Machine-learning estimates, not calculations

Q: What does ML-r2SCAN+rVV10 give for Pm-3m Po(100) on P2/c YTaO4(001) (remark: this method failed a lab check: work of separation)?
A: The work of separation is 0.44 J/m^2.

Task: estimate the ML-r2SCAN+rVV10 result for tetragonal TiAlN$_{2}$(001) [rock salt (100)] on top of cubic YSe(100).
Answer: work of separation 1.03 J/m^2

Q: What does ML-r2SCAN+rVV10 give for hexagonal Re(0001) on top of cubic Mg$_{2}$Sn(110) (remark: this method failed a lab check: work of separation)?
A: The work of separation is 2.48 J/m^2.

Q: What does ML-r2SCAN+rVV10 give for Im-3m Na(111) on Pnma Ni2Si(001)?
A: The work of separation is 1.73 J/m^2.

Q: What does ML-r2SCAN+rVV10 give for orthorhombic Ag$_{3}$Sn(100) on top of SiC(111)B [F$\bar{4}$3m] (remark: this method failed a lab check: work of separation)?
A: The work of separation is 2.7 J/m^2.

Task: estimate the ML-r2SCAN+rVV10 result for anti-ThCr2Si2-type Gd$_{2}$BiO$_{2}$(001) on top of cubic Ge(100) (remark: this method failed a lab check: work of separation).
Answer: work of separation 2.57 J/m^2

Task: estimate the ML-r2SCAN+rVV10 result for orthorhombic Pt$_{2}$Ge$_{3}$(001) on top of chalcopyrite CaGeN$_{2}$(100) (remark: this method failed a lab check: work of separation).
Answer: work of separation 2.13 J/m^2

Q: What does ML-r2SCAN+rVV10 give for cubic FeNi$_{3}$(100) on top of cubic Cs$_{2}$TeCl$_{6}$(100) (remark: this method failed a lab check: work of separation)?
A: The work of separation is 0.43 J/m^2.

Q: What does ML-r2SCAN+rVV10 give for cubic ZnGa$_{2}$O$_{4}$(100) on top of cubic RbMnF$_{3}$(100)?
A: The work of separation is 1.48 J/m^2.

Task: estimate the ML-r2SCAN+rVV10 result for the interface between V(110) and Ru-terminated RuSi(111) (remark: this method has passed no lab check, and failed one on pairs that react).
Answer: work of separation 4.88 J/m^2

Q: What does ML-r2SCAN+rVV10 give for Im-3m W(111) on P-3m1 CaMg2As2(0001) (remark: this method failed a lab check: work of separation)?
A: The work of separation is 2.9 J/m^2.

Q: What does ML-r2SCAN+rVV10 give for cubic BaNbO$_{3}$(110) on top of hexagonal Zr$_{5}$Si$_{3}$(10$\bar{1}$0)?
A: The work of separation is 2.41 J/m^2.

Q: What does ML-r2SCAN+rVV10 give for C2/m Ni3Sn4(100) on P6422 TaSi2(10-11)?
A: The work of separation is 2.79 J/m^2.

Task: estimate the ML-r2SCAN+rVV10 result for Fm-3m NbC(100) on Im-3m Na(110).
Answer: work of separation 1.01 J/m^2

Q: What does ML-r2SCAN+rVV10 give for hexagonal Hf(0001) on top of hexagonal Dy(0001)?
A: The work of separation is 3.01 J/m^2.

Q: What does ML-r2SCAN+rVV10 give for face-centered cubic Pb(111) on top of MAX-phase V$_{2}$GaC(10$\bar{1}$0)?
A: The work of separation is 1.26 J/m^2.